Formula; Functional; Remark; Ideal work of separation (W_sep) [J/m2]
LaRh2 (111) grown on Ca3VN3 (100); ML-r2SCAN+rVV10; this method failed a lab check; 1.86
Pm-3m NbIr3(110) on P63/mmc GaSe(0001); ML-r2SCAN+rVV10; this method failed a lab check; 1.19
TaSe3 (001) grown on Si (111), lattice match 2; ML-r2SCAN+rVV10; this method failed a lab check; 1.35
cubic NbN (100) grown on cubic CdS (110); ML-r2SCAN+rVV10; this method failed a lab check; 0.95
Hf2Si (001) grown on tetragonal MoO2 (100); ML-r2SCAN+rVV10; this method failed a lab check; 4.28
CaCN2 (01-12) grown on TiSi (001); ML-r2SCAN+rVV10; this method failed a lab check; 1.00
Fm-3m Pt(111) on P-62m CaP(10-10), fit 2; ML-r2SCAN+rVV10; this method failed a lab check; 3.04
MgB2 (10-11) grown on MoO3 (100); ML-r2SCAN+rVV10; this method failed a lab check; 2.52
Pbam Y4C5(100) on Ia-3 Y2O3(110); ML-r2SCAN+rVV10; this method failed a lab check; 1.36
P63mc CdSe(0001)A on Ibam SiSe2(010); ML-r2SCAN+rVV10; this method failed a lab check; 0.24
Ti3Al (0001) grown on La2O2Se (0001); ML-r2SCAN+rVV10; this method failed a lab check; 2.00
LiPb (10-11) grown on V3Sn (100); ML-r2SCAN+rVV10; this method failed a lab check; 1.90
Ca2Si (100) grown on FeSi (100); ML-r2SCAN+rVV10; this method failed a lab check; 2.29
YSe (100) grown on SiS2 (010); ML-r2SCAN+rVV10; this method failed a lab check; 0.47
P-3m1 CaZn2As2(0001) on R-3m B6O(10-11); ML-r2SCAN+rVV10; this method failed a lab check; 1.97
P42/mnm SnO2(100) on P-31m CdAs2O6(10-12), fit 2; ML-r2SCAN+rVV10; this method failed a lab check; 1.13
Pm-3m KMgH3(110) on P21/c LaVO4(001); ML-r2SCAN+rVV10; this method failed a lab check; 1.11
hexagonal MoTe2 (0001) grown on BeO (10-10); ML-r2SCAN+rVV10; this method failed a lab check; 0.35
CuTe (001) grown on Ge (111); ML-r2SCAN+rVV10; this method failed a lab check; 0.63
HgCdO2 (11-1) grown on BeO (11-20); ML-r2SCAN+rVV10; this method failed a lab check; 0.84
NdZn (100) grown on rhombohedral LaAlO3 (0001); ML-r2SCAN+rVV10; this method failed a lab check; 1.59
LiF (100) grown on Y3TaO7 (100); ML-r2SCAN+rVV10; this method failed a lab check; 0.79
Pm-3m BaZrO3(100) on Fd-3m C(100); ML-r2SCAN+rVV10; this method failed a lab check; 2.39
K2PtS2 (011) grown on MgF2 (100); ML-r2SCAN+rVV10; this method failed a lab check; 0.33